# Neural-network predictions for materials that may not exist

[ML-r2SCAN+rVV10] amorphous tellurium lead oxide (Pb/(Te+Pb) = 0.26) (remark: a learned potential made the glass): modulus of elasticity in tension = 35.2 GPa
[ML-r2SCAN+rVV10] amorphous Si52Ca29Zr14Y5 oxynitride with 17% N (remark: a learned potential made the glass): modulus of elasticity in tension = 93 GPa
[ML-r2SCAN+rVV10] amorphous hafnium zirconium bismuth oxide (Zr/(Hf+Zr+Bi) = 0.3, Bi/(Hf+Zr+Bi) = 0.27) (remark: a learned potential made the glass): modulus of elasticity in tension = 106 GPa
[ML-r2SCAN+rVV10] amorphous aluminum silicon strontium oxide (Si/(Al+Si+Sr) = 0.29, Sr/(Al+Si+Sr) = 0.29) (remark: a learned potential made the glass): modulus of elasticity in tension = 77 GPa
[ML-r2SCAN+rVV10] amorphous Nb59Zr41 oxide (remark: a learned potential made the glass): modulus of elasticity in tension = 94 GPa
[ML-r2SCAN+rVV10] amorphous Hf–Zr–La–O–N (21.8 at.% Hf, 8.6 at.% Zr, 4.1 at.% La, 62.2 at.% O and 3.3 at.% N) (remark: a learned potential made the glass): modulus of elasticity in tension = 136 GPa
[ML-r2SCAN+rVV10] amorphous tungsten hafnium oxide (W0.82Hf0.18O2.82) (remark: a learned potential made the glass): modulus of elasticity in tension = 42.6 GPa
[ML-r2SCAN+rVV10] amorphous Se-Ga-Ge (31 at.% Ga and 10 at.% Ge, balance Se) (remark: a learned potential made the glass): modulus of elasticity in tension = 33.7 GPa